Estimated by a model fitted to DFT

Crystal & Symmetry & System & Theory & Result \\
\hline
rhombohedral LaAlO3 & - & substitutional Si on the La site adjacent to Mo occupying one La site & estimated HSE06 & defect-pair binding energy for Mo_La(-2) + Si_La(-1) → Mo_La–Si_La(-3) 0.66 eV \\
zinc-blende ZnS & - & C on the Zn sublattice as a nearest neighbour of a single Zr atom replacing Zn & ML-estimated HSE06 & equilibrium binding energy at the valence band's top -1.12 eV \\
corundum (Al2O3) & - & In on Al's site next to N on O's site & surrogate HSE06 & binding energy (attraction positive) for In_Al(+1) + N_O(+3) → In_Al–N_O(+4) 0.35 eV \\
β-Ga2O3 & C2/m & Ba on Ga's site next to Ti on Ga's site & ML-HSE06 & complex binding energy for total charge +1 0.42 eV \\
BN & F-43m & nearest-neighbour configuration of the Ni interstitial and Ge occupying one B site & estimated HSE06 & fixed-charge binding energy (q = +3) -1.72 eV \\
zinc-blende GaSb & F-43m & first-neighbour pair formed by substitutional Mn on the Ga site and Be substituting for Ga & surrogate HSE06 & binding energy for all-neutral constituents 0 eV \\
cubic diamond (C) & - & B on the C site paired with substitutional Si on the C sublattice & ML-HSE06 & binding energy for B_C(-1) + Si_C(0) + 2 h⁺ → B_C–Si_C(+1) 0.58 eV \\
crystalline InGaZnO4, with Ga and Zn ordered in rows & - & complex of a lithium atom occupying a zinc site and tungsten substituting for gallium & ML-HSE06 & binding energy with pair and constituents neutral 2.82 eV \\
zinc-blende SiGe & F-43m & F substituting for Ge and a single B atom replacing Ge on neighbouring sites, an ordered alloy & surrogate HSE06 & reaction energy gain for B_Ge(-1) + F_Ge(+2) → B_Ge–F_Ge(+1) 0.6 eV \\
C-type Y2O3 & - & nearest-neighbour configuration of an interstitial Na atom and substitutional Si on the Y site & ML-predicted HSE06 & binding energy when E_F lies at the conduction band's bottom 1.42 eV \\
monoclinic ZrO2 & P21/c & substitutional F on the O site and one Ni atom in an interstitial position side by side & ML-HSE06 & binding energy (positive if they attract) (F_O(+1) + Ni_i(0) → F_O–Ni_i(+1)) 0.19 eV \\
2H-WS2 & P63/mmc & Mn occupying one W site adjacent to Be substituting for W & surrogate HSE06 & complex binding energy with E_F at the conduction band's bottom -0.26 eV \\
diamond-cubic Ge & - & Ga_Ge-Mg_Ge pair & ML-predicted HSE06 & association energy for Ga_Ge(-1) + Mg_Ge(-2) + 3 h⁺ → Ga_Ge–Mg_Ge(0) -0.08 eV \\
tetragonal rutile SnO2 & - & nearest-neighbour configuration of substitutional As on the O site and W at a site normally held by Sn & ML-predicted HSE06 & complex binding energy, As_O(+1) + W_Sn(+2) → As_O–W_Sn(+3) -0.13 eV \\
wurtzite GaN & - & substitutional Li on the Ga sublattice next to interstitial N & estimated HSE06 & pair binding energy for a Fermi level at the conduction band's bottom 0.46 eV \\
α-quartz SiO2 & - & Ga on Si's site next to interstitial H & surrogate HSE06 & binding energy (positive if they attract) (Ga_Si(-1) + H_i(+1) → Ga_Si–H_i(0)) 1.81 eV \\
sinoite (Si2N2O) & - & Ge on Si's site next to a vacancy of N & estimated HSE06 & neutral binding energy 1.33 eV \\
zinc-blende GaAs & - & complex of the Ga-on-As substitution and C at a site normally held by Ga at nearest-neighbour separation & surrogate HSE06 & reaction energy gain for C_Ga(+1) + Ga_As(-1) → C_Ga–Ga_As(0) 1.42 eV \\
polar orthorhombic HfO2 & - & Cd on Hf's site next to Y on Hf's site & ML-estimated HSE06 & neutral-state association energy 0.72 eV \\
4H-SiC & P63mc & first-neighbour pair formed by substitutional Ga on the C site and the Sb_Si substitutional defect & ML-HSE06 & binding energy of the complex formed via Ga_C(0) + Sb_Si(+1) → Ga_C–Sb_Si(+1) 0.27 eV \\
MgO & Fm-3m & single Mg vacancy adjacent to the Y-on-Mg substitution & ML-estimated HSE06 & binding energy with pair and constituents neutral 6.51 eV \\
diamond cubic Si & Fd-3m & interstitial Cl next to interstitial Co & surrogate HSE06 & energy lowering upon pairing, Cl_i(0) + Co_i(+1) → Cl_i–Co_i(+1) 0.5 eV \\
Hf0.5Zr0.5O2 in hafnia's polar orthorhombic form, with Hf and Zr in alternate (001) planes & - & nearest-neighbor pair of germanium substituting for zirconium and germanium on the zirconium site & ML-predicted HSE06 & neutral complex dissociation energy 0.36 eV \\
rutile GeO2 & P42/mnm & substitutional Se on the O sublattice beside substitutional Li on the Ge sublattice & ML-estimated HSE06 & binding energy (positive if they attract) (Fermi level at mid-gap) 2.08 eV \\